formula & method & remark & work of separation (WoS) [J m-2] \\
\hline
TaN (10−10) (tungsten carbide type) covered by Ca (001) & ML-r2SCAN+rVV10 & this method failed a lab check & 1.87 \\
rhenium trioxide-structured ReO3 (110) covered by Tl (0001) & ML-r2SCAN+rVV10 & this method failed a lab check & 0.74 \\
Ti-terminated 211 MAX-structured Ti2SC (0001) covered by Zr (0001) & ML-r2SCAN+rVV10 & this method failed a lab check & 3.88 \\
Ta(110) on TiSi-ended Ti5Si3(10−11) (Mn5Si3 structure) & ML-r2SCAN+rVV10 & this method failed a lab check & 4.14 \\
rock salt-structured KBr (110) covered by Fe (110) & ML-r2SCAN+rVV10 & this method failed a lab check & 0.60 \\
ruthenium diboride-structured OsB2 (110) covered by Co (0001) & ML-r2SCAN+rVV10 & this method failed a lab check & 4.24 \\
scheelite-structured BaWO4 (101) covered by In (101) & ML-r2SCAN+rVV10 & this method failed a lab check & 0.40 \\
Zr-terminated orthorhombic perovskite-structured CaZrO3 (010) covered by La (111) & ML-r2SCAN+rVV10 & this method failed a lab check & 1.75 \\
rock salt-structured SrO (001) covered by Na (110) & ML-r2SCAN+rVV10 & this method failed a lab check & 0.37 \\
fluorite-structured BaF2 (111) covered by Au (111) & ML-r2SCAN+rVV10 & this method failed a lab check & 0.44 \\
Cu(001) on BeO(11−20) (wurtzite structure) & ML-r2SCAN+rVV10 & this method failed a lab check & 0.69 \\
TiO2 (100) (rutile type) covered by Pt (111) & ML-r2SCAN+rVV10 & this method failed a lab check & 0.66 \\
W5Si3-structured Mo5Si3 (101) covered by Zn (0001) & ML-r2SCAN+rVV10 & this method failed a lab check & 2.54 \\
Sn(100) on Y2O3(110) (bixbyite structure) & ML-r2SCAN+rVV10 & this method failed a lab check & 0.84 \\
FeSi-structured CoSi (001) covered by Ag (111) & ML-r2SCAN+rVV10 & this method failed a lab check & 2.25 \\
Rh(001) on ZnTiO3(0001) (ilmenite structure) & ML-r2SCAN+rVV10 & this method failed a lab check & 1.43 \\
rhenium trioxide-structured ReO3 (110) covered by Sr (001) & ML-r2SCAN+rVV10 & this method failed a lab check & 3.25 \\
rock salt-structured NaF (001) covered by NiAl (110) & ML-r2SCAN+rVV10 & this method failed a lab check & 0.40 \\
rock salt-structured ZrC (001) covered by Ag (001) & ML-r2SCAN+rVV10 & this method failed a lab check & 1.67 \\
litharge-structured PbO (001) covered by In (101) & ML-r2SCAN+rVV10 & this method failed a lab check & 0.37 \\
O-terminated delafossite-structured PtCoO2 (0001) covered by AgMg (110) & ML-r2SCAN+rVV10 & this method failed a lab check & 3.27 \\
zircon-structured YVO4 (110) covered by Rh (001) & ML-r2SCAN+rVV10 & this method failed a lab check & 1.26 \\
rutile-structured SnO2 (100) covered by AgMg (110) & ML-r2SCAN+rVV10 & this method failed a lab check & 2.03 \\
Ce(111) on Al2O3(11−20) (corundum structure) & ML-r2SCAN+rVV10 & this method failed a lab check & 1.94 \\
N-terminated ε-Fe2N-structured Ta2N (11−21) covered by CuZn (110) & ML-r2SCAN+rVV10 & this method failed a lab check & 2.01 \\
lithium niobate-structured LiTaO3 (11−20) covered by Nb (110) & ML-r2SCAN+rVV10 & this method failed a lab check & 2.35 \\
In2O3 (11−20) (corundum type) covered by Zn (0001) & ML-r2SCAN+rVV10 & this method failed a lab check & 0.95 \\
ζ-Fe2N-structured W2C (101) covered by W (110) & ML-r2SCAN+rVV10 & this method failed a lab check & 5.05 \\
N-terminated ε-Fe2N-structured Ta2N (−12−11) covered by Sr (111) & ML-r2SCAN+rVV10 & this method failed a lab check & 1.80 \\
B-terminated CuAl2-structured Ta2B (001) covered by Ag (111) & ML-r2SCAN+rVV10 & this method failed a lab check & 2.62 \\
rock salt-structured NbC (001) covered by Bi (0001) & ML-r2SCAN+rVV10 & this method failed a lab check & 0.67 \\
calcium hexaboride-structured YB6 (111) covered by Ni (111) & ML-r2SCAN+rVV10 & this method failed a lab check & 3.04 \\